Estimates, from a fitted model

For each compound: ML-estimated dielectric constant; ML-estimated atomic volume [Å³]; ML-estimated forbidden gap [electron volts]; ML-estimated formation enthalpy [eV per atom]; ML-estimated Debye temperature [K]
TiCuO3 (space group R-3): 18.9 10.61 2.41 -2.3 493
BTiNbO6: 34.0 10.69 3.15 -2.9 607
Na5Co2SnMoO10: 11.1 11.58 2.06 -1.9 441
Y4Ge3S12: 11.2 23.0 2.63 -1.5 293
BaCa5O6: 15.0 15.09 5.85 -3.2 526
KNdBP2HO9: 7.7 12.19 7.20 -2.8 459
BiFTe: 44.0 25.6 0.70 -1.1 151
SrErNbO5: 29.1 13.66 3.84 -3.4 425
Sr2MgAs2(H2O5)2: 9.0 11.14 5.37 -2.1 430
Yb2W2O7: 21.8 11.94 0.97 -2.8 394
Sr3MgNb2Se9: 25.0 25.7 1.24 -1.5 219
CsH3PbSe4 (space group P-1, no. 2): 11.9 25.3 1.73 -0.40 123
Ca2MnSe6Ru: 17.1 22.6 0.45 -1.1 224
ZnCu2Ge2O7: 8.8 11.56 2.99 -1.6 418
Fe8MgO13: 18.7 10.42 2.09 -1.8 574
Na0.4Li0.6Bi2AuO5: 24.1 14.79 2.08 -1.1 236
Ba2YbNbNd0.0009Ce0.0171O6.036 (space group Fm-3m): 35.0 14.74 3.86 -3.5 401
Ge4Na10O13 (space group P-1): 6.8 13.80 4.58 -2.1 411
KYbO2: 13.1 15.27 4.47 -3.0 372
SrAg3Cr2Te10In: 20.9 28.3 0.13 -0.42 161
Na0.99Ti0.95Cr0.05O2: 14.1 10.76 1.29 -2.8 602
Sr2LaNbO6: 32.7 14.84 3.99 -3.3 399
Bi0.4Y0.6VO4: 22.2 13.49 2.68 -2.7 382
ZrMn3Nb2Mg7O17: 14.2 11.05 2.94 -2.9 576
MgSnF6 (magnesium hexafluorostannate): 4.82 13.50 7.76 -3.2 363
La0.63Y1.37O3: 16.2 15.66 5.44 -3.9 434
NaTeAgO4: 9.3 13.74 2.52 -1.2 291
Rb3Si2F11: 4.62 16.51 10.01 -3.4 225
Rb2HgS2(H2O)2: 8.6 18.18 2.88 -0.9 171
SrNbN3O5: 8.7 13.55 3.05 -1.5 317
NdTiNbO6: 34.7 12.72 3.54 -3.3 467
ordered Ba0.5Ca0.5MoO4: 9.8 14.87 4.43 -2.7 333